Surrogate-model predictions

## Ga<sub>2</sub>O<sub>3</sub> in No. 12, As hopping between interstitial positions, β-phase, singly positive
ML-predicted r²SCAN results
migration barrier: 0.55 eV

## ZnS in No. 216, diffusion of Zn-site Re via Zn vacancies, zinc-blende, singly positive
ML-HSE results
migration barrier: 2.19 eV

## YOF in R-3m, Sn migration by the interstitial mechanism, rhombohedral, charge 0
estimated HSE results
migration barrier: 1.55 eV

## SiC in No. 216, diffusion of Si-site Nb via Si vacancies, 3C, net charge 0
estimated HSE results
migration barrier: 5.42 eV

## SiO<sub>2</sub> in No. 154, diffusion of O-site P via O vacancies, α-quartz, net charge 0
ML-predicted HSE results
migration barrier: 4.42 eV

## La<sub>2</sub>O<sub>3</sub> in No. 164, Cl hopping between interstitial positions, hexagonal, singly positive
ML-r²SCAN results
migration barrier: 1.08 eV

## TiC in No. 225, diffusion of C-site La via C vacancies, rock-salt
ML-estimated r²SCAN results
migration barrier: 5.32 eV

## Al2O3 in R-3c, W migration by the vacancy mechanism, corundum, on Al's site, paired with a vacancy of Al, charge -2
estimated HSE results
migration barrier: 2.84 eV

## InP, diffusion of P-site I via P vacancies, triply positive
ML-estimated HSE results
migration barrier: 2.52 eV

## BN in No. 216, Au hopping between interstitial positions, zinc-blende, singly negative
ML-r²SCAN results
migration barrier: 2.67 eV

## InGaZnO<sub>4</sub> in No. 10, Fe hopping between interstitial positions, ordered crystalline, singly positive
surrogate r²SCAN results
migration barrier: 0.39 eV

## BAs in No. 216, Sr hopping between interstitial positions, zinc-blende, doubly positive
estimated HSE results
migration barrier: 2.33 eV

## SiGe in F-43m, Al migration by the interstitial mechanism, ordered zinc-blende, charge +3
ML-predicted r²SCAN results
migration barrier: 0.92 eV

## Si<sub>3</sub>N<sub>4</sub> in No. 176, S hopping between interstitial positions, β-phase, doubly positive
ML-r²SCAN results
migration barrier: 0.66 eV

## ZnTe, Ru hopping between interstitial positions, triply positive
ML-estimated HSE results
migration barrier: 1.2 eV

## ZrO2 in P42/nmc, As migration by the interstitial mechanism, tetragonal, charge -1
estimated r²SCAN results
migration barrier: 0.9 eV